Predictions of a model fitted to DFT for possibly hypothetical materials (not simulated directly)

Calculations on Sr vacancy diffusion in NbGaSr₂O₆ (Fm3̄m) (ion charge: 2, path: the easiest) with ML-HSE06 on a learned potential's paths yield a migration barrier of 3.8 eV. With ML-r2SCAN, we obtain for TlSn9TaO21 (P-1) an energy of formation of -1.9 eV/atom. Calculations on Ccce AuSn4(110) on F-43m TaRuSb(110) with ML-r²SCAN+rVV10 (remark: this method failed a lab check) yield a work of separation of 2.0 J/m². With ML-r2SCAN, we obtain for PaNaN₂ (I4₁/amd) (T/K = 300) an isotopically pure lattice thermal conductivity of 9 W/(m K). With ML-r2SCAN, we obtain for the (110) face of Ag₁₃LiC₂ (Imma) a work function of 4.1 eV. With ML-r²SCAN+rVV10, we obtain for S and P on each other's sites in TlPbPS4 (Pnma) (charge: 0) an energy to exchange two nearby atoms of 3.7 eV. With ML-r2SCAN, we obtain for a neutral O monovacancy (VO) in MgNa₂Si₅O₁₂ (P1) (oxygen-rich environment) a defect formation energy of 5.6 eV. With ML-r2SCAN, we obtain for the (411) face of Zr₆CoCl₁₅ (Im3̄m) an ionization energy of 4.9 eV. With ML-r²SCAN+rVV10, we obtain for amorphous Se39Zn31Ge22Si8 oxide (remark: a learned potential made the glass) a formation energy of -1.6 eV/atom. With ML-HSE06, we obtain for non-crystalline Si-Sr-O-N (cation ratio Si:Sr = 65:35, N/(N+O) = 0.28) (remark: a learned potential made the glass) an estimated gap with tail states of 4.2 eV. With ML-r²SCAN+rVV10, we obtain for amorphous Ti40Al26Nb18Y16 oxide (remark: a learned potential made the glass) a density of 4.2 g/cm³. Calculations on non-crystalline Ge–Te–Se (45 at.% Ge, 7 at.% Te and 48 at.% Se) with ML-r2SCAN (remark: a learned potential made the glass) yield a static dielectric constant of 19. Calculations on WIn₂O₅ (C2/c) with ML-r2SCAN yield an estimated band gap of 0.9 eV. With ML-r²SCAN+rVV10, we obtain for tetragonal Bi₂OS₂(001) on top of rhombohedral RbNdS₂(101̄4), fit 2 (remark: this method failed a lab check) a work of separation of 0.5 J/m². With ML-GW (G0W0@r²SCAN), we obtain for WAl₃LuY₃O₁₃ (Cmcm) an estimated band gap of 2.0 eV. With ML-r2SCAN, we obtain for Zr₃Ca₂O₈ (R3̄m) an energy of formation of -3.5 eV/atom.